Rough figures, taken from calculations and perturbed at random.

With the approximate r2SCAN+rVV10 with HSE06 band edges functional, the conduction band offset Ec(BaTiO3) − Ec(SrSnO3) for a BaTiO3(100) (Amm2)/SrSnO3(010) (Pnma) stack works out to about 0.88 eV.
The approximate r2SCAN+rVV10 with HSE06 band edges number for the conduction band offset Ec(Y2SiO5) − Ec(Al2Ge2O7) of C2/c Y2SiO5(11-1) on C2/c Al2Ge2O7(100) is 1.2 eV.
Within the approximate r2SCAN+rVV10 with HSE06 band edges approximation, the conduction band offset Ec(CsPbCl3) − Ec(RbHgF3) for a CsPbCl3(110) (Pm-3m)/RbHgF3(110) (Pm-3m) stack takes the value 0.72 eV.
Evaluating the conduction band offset Ec(BaSi2O5) − Ec(MoSe2) for Pnma BaSi2O5(100) on P63/mmc MoSe2(0001) with approximate r2SCAN+rVV10 with HSE06 band edges gives 4.48 eV.
Applied to a CeO2(111) (Fm-3m)/LaNbO4(22-1) (C2/c) stack, approximate r2SCAN+rVV10 with HSE06 band edges gives the conduction band offset Ec(CeO2) − Ec(LaNbO4) as -1.96 eV.
The value we adopt for the approximate r2SCAN+rVV10 with HSE06 band edges conduction band offset Ec(InBO3) − Ec(HfO2) of an InBO3(10-11) (R-3c)/HfO2(010) (Pbca) stack is -1.44 eV.
Modelling a ZnGa2O4(100) (Fd-3m)/ZrO2(001) (P42/nmc) stack with approximate r2SCAN+rVV10 with HSE06 band edges, one finds that the conduction band offset Ec(ZnGa2O4) − Ec(ZrO2) is -1.68 eV.
Here the conduction band offset Ec(MgTi2O5) − Ec(SiC) for a MgTi2O5(001) (Cmcm)/SiC(110) (F-43m) stack is given by approximate r2SCAN+rVV10 with HSE06 band edges as 0.44 eV.
Here the conduction band offset Ec(CaCN2) − Ec(Bi2Se3) for a CaCN2(01-12) (R-3m)/Bi2Se3(0001) (R-3m) stack is given by approximate r2SCAN+rVV10 with HSE06 band edges as about 4.9 eV.
